ML estimates for real and hypothetical materials (not simulated directly):

When Dy4Hf8As9 (R-3m, #166) is calculated with ML-r²SCAN, the ΔHf is -1.20 eV atom⁻¹.
When NiAuIn4 (P4/mmm, #123) is calculated with ML-r²SCAN, the intraband plasma frequency is 7.06 eV.